These calculated values have been blurred a little, so none is exact

| compound | system | theory | remark | result |
|---|---|---|---|---|
| monoclinic HfO2 | single Lu atom replacing Hf paired with substitutional La on the Hf site at nearest-neighbour distance | approximate HSE06 | the host may rearrange around La_Hf–Lu_Hf(0) | transition level above valence band (0/-2) 1.09 eV |
| Hf0.5Zr0.5O2 in hafnia's polar orthorhombic form, with Hf and Zr in alternate (001) planes | Sc-on-Hf substitution as a nearest neighbour of Ti on the Hf sublattice | approximate HSE06 | - | binding energy of the pair in charge state -3 -0.22 eV |